crystal & space group & system & method & remark & result \\
\hline
K3TaS4 & I-43m & S migration by the interstitial mechanism, path: the easiest & ML-r2SCAN+rVV10 on a learned potential's paths & - & barrier height for migration 0.5 eV \\
antifluorite magnesium silicide & - & Co_Mg center & ML-r2SCAN with HSE06 band edges & further charges may be stable & acceptor ionization energy (0/-1) 0.3 eV \\
I41/amd Sn(101) on Pnnm CaCl2(110) & - & - & ML-r2SCAN+rVV10 & this method failed a lab check & interface separation energy 0.3 J m⁻² \\
Ru2IrB6 & Pbam & - & ML-r²SCAN & - & plasma energy ħω_p 3.6 eV \\